Estimates for ideal, clean interfaces

Calculations on Au (001) on a Sr-terminated orthorhombic perovskite-structured SrZrO3 (101) substrate with surrogate r²SCAN+rVV10 (remark: this method failed a lab check: a work of adhesion's change between two substrates) yield a reversible work per unit area to separate the interface into two free surfaces of 0.92 J m-2.

Calculations on Ag2BaSnS4 (010) (I222) grown on Mg2Si (111) (Fm-3m) with surrogate r²SCAN+rVV10 yield a work per unit area to separate the interface into two free surfaces of 0.56 J m-2.

Calculations on GaAs (100) (F-43m) grown on SiSe2 (110) (Ibam) with surrogate r²SCAN+rVV10 yield a work per unit area to separate the interface into two free surfaces of 0.34 J m-2.

With surrogate r²SCAN+rVV10, we obtain for Ru (0001) (P6_3/mmc) grown on InSe (0001) (R3m) (remark: this method failed a lab check: work of separation) a work per unit area to separate the interface into two free surfaces of 1.2 J m-2.

With surrogate r²SCAN+rVV10, we obtain for Ti5Te4 (100) (I4/m) grown on Cr2AlC (0001) (P6_3/mmc) a work per unit area to separate the interface into two free surfaces of 1.84 J m-2.

Calculations on Ca2Ge (100) (Pnma) grown on ScPO4 (110) (I4_1/amd) with surrogate r²SCAN+rVV10 yield a work per unit area to separate the interface into two free surfaces of 0.8 J m-2.

With surrogate r²SCAN+rVV10, we obtain for P42/n Hf3Ge(100) on R-3c LaAlO3(01-12) (remark: this method failed a lab check: work of separation) a work per unit area to separate the interface into two free surfaces of 2.08 J m-2.

With surrogate r²SCAN+rVV10, we obtain for Fm-3m Au(100) on I4/mmm Pt2Si(100) a work per unit area to separate the interface into two free surfaces of 2.74 J m-2.

With surrogate r²SCAN+rVV10, we obtain for Re (10-11) (P6_3/mmc) grown on ScAl3 (111) (Pm-3m) a work per unit area to separate the interface into two free surfaces of 4.63 J m-2.

With surrogate r²SCAN+rVV10, we obtain for Zr (0001) (P6_3/mmc) grown on Cu (110) (Fm-3m) a work per unit area to separate the interface into two free surfaces of 3.57 J m-2.

With surrogate r²SCAN+rVV10, we obtain for Pm-3n V3Sb(110) on P-421c Pd4S(001) a work per unit area to separate the interface into two free surfaces of 5.44 J m-2.

Calculations on Cu3VSe4 (110) (P-43m) grown on GaN (11-20) (P6_3mc) with surrogate r²SCAN+rVV10 yield a work per unit area to separate the interface into two free surfaces of 0.88 J m-2.

With surrogate r²SCAN+rVV10, we obtain for I4/mmm HfH2(101) on I41/amd Mo2N(100) a work per unit area to separate the interface into two free surfaces of 3.26 J m-2.

Calculations on OsP2 (010) (Pnnm) grown on TbPO4 (110) (I4_1/amd) with surrogate r²SCAN+rVV10 yield a work per unit area to separate the interface into two free surfaces of 1.01 J m-2.

With surrogate r²SCAN+rVV10, we obtain for Na (110) (Im-3m) grown on VIr3 (110) (Pm-3m) a work per unit area to separate the interface into two free surfaces of 1.79 J m-2.

With surrogate r²SCAN+rVV10, we obtain for LaPt2 (110) (Fd-3m) grown on BeAl2O4 (010) (Pnma) (remark: this method failed a lab check: work of separation) a work per unit area to separate the interface into two free surfaces of 1.73 J m-2.

Calculations on Ti3AlC (100) (Pm-3m) grown on TlF (100) (Pbcm) with surrogate r²SCAN+rVV10 (remark: this method failed a lab check: work of separation) yield a work per unit area to separate the interface into two free surfaces of 0.6 J m-2.

With surrogate r²SCAN+rVV10, we obtain for V3Sb (100) (Pm-3n) grown on LaTe (100) (Fm-3m) a work per unit area to separate the interface into two free surfaces of 1.56 J m-2.

Calculations on In (101) (I4/mmm) grown on LaCuOSe (100) (P4/nmm) with surrogate r²SCAN+rVV10 (remark: this method failed a lab check: work of separation) yield a work per unit area to separate the interface into two free surfaces of 0.73 J m-2.

With surrogate r²SCAN+rVV10, we obtain for TaTe2 (20-1) (C2/m) grown on W (100) (Im-3m) a work per unit area to separate the interface into two free surfaces of 2.16 J m-2.

Calculations on BiTi8O7 (010) (Cmmm) grown on Rh2P (100) (Fm-3m) with surrogate r²SCAN+rVV10 yield a work per unit area to separate the interface into two free surfaces of 3.43 J m-2.

Calculations on Bi2Te2Se (0001) (R-3m) grown on CaI2 (0001) (P-3m1) with surrogate r²SCAN+rVV10 yield a work per unit area to separate the interface into two free surfaces of 0.21 J m-2.

With surrogate r²SCAN+rVV10, we obtain for TaNi3 (010) (Pmmn) grown on Li2Te (110) (Fm-3m) (remark: this method failed a lab check: work of separation) a work per unit area to separate the interface into two free surfaces of 1.67 J m-2.

Calculations on Sc3InN (111) (Pm-3m) grown on Zr2N2S (0001) (P6_3/mmc) with surrogate r²SCAN+rVV10 (remark: this method failed a lab check: work of separation) yield a work per unit area to separate the interface into two free surfaces of 2.55 J m-2.

With surrogate r²SCAN+rVV10, we obtain for Pm-3n W(110) on C2/m NbSb2(20-1) a work per unit area to separate the interface into two free surfaces of 3.36 J m-2.

With surrogate r²SCAN+rVV10, we obtain for FeAl3Si2 (100) (Pbcn) grown on MgCl2 (0001) (P-3m1) (remark: this method failed a lab check: work of separation) a work per unit area to separate the interface into two free surfaces of 0.21 J m-2.

Calculations on P (010) (Cmce) grown on LiZnN (100) (F-43m) with surrogate r²SCAN+rVV10 yield a work per unit area to separate the interface into two free surfaces of 0.71 J m-2.

With surrogate r²SCAN+rVV10, we obtain for Ag2F (10-10) (P-3m1) grown on CuTe (001) (Pmmn) a work per unit area to separate the interface into two free surfaces of 0.65 J m-2.

With surrogate r²SCAN+rVV10, we obtain for V (100) (Im-3m) grown on MgCu2 (111) (Fd-3m) a work per unit area to separate the interface into two free surfaces of 3.44 J m-2.

Calculations on AgLaOS (102) (P4/nmm) grown on BaSnO3 (110) (Pm-3m) with surrogate r²SCAN+rVV10 yield a work per unit area to separate the interface into two free surfaces of 1.25 J m-2.

With surrogate r²SCAN+rVV10, we obtain for Fm-3m Al(100) on R-3m RbLaO2(10-14) (remark: this method failed a lab check: work of separation) a work per unit area to separate the interface into two free surfaces of 0.74 J m-2.

With surrogate r²SCAN+rVV10, we obtain for Fm-3m Co2MnSi(111) on P-3m1 PtTe2(0001) a work per unit area to separate the interface into two free surfaces of 2.51 J m-2.